# Values estimated by a neural network for known or invented materials (not simulated directly)

We ran ML-r²SCAN on O-terminated diamond (001) with an YC<sub>2</sub> overlayer and found that its interface energy per unit area is -3.84 J/m^2. When glassy Ge-Se-As (44 at.% Se and 8 at.% As, balance Ge) is calculated with ML-r2SCAN+rVV10 (remark: a learned potential made the glass), the dens. is 4.78 g/cc. When the Pd<sub>Cs</sub> defect in CsNaTe in #129 is calculated with ML-r2SCAN+rVV10 with HSE06 band edges (remark: further charges may be stable), the donor level (+1/0) above E<sub>v</sub> is 0.63 eV. We ran ML-r2SCAN+rVV10 on a stack of two Sb<sub>2</sub>AgSe<sub>4</sub> monolayers (remark: this method failed a lab check) and found that its ideal work of separation is 0.379 J/m^2.